Crystal; Theory; Density [g/cm³]
amorphous Ga–Ge–Sb–Se (7 at.% Ga, 5 at.% Ge, 10 at.% Sb and 78 at.% Se); an ML model of a learned potential; 4.51
amorphous Ta-Si-Ti-O-N (cation ratio Ta:Si:Ti = 51:36:13, N/(N+O) = 0.08); an ML model of a learned potential; 4.92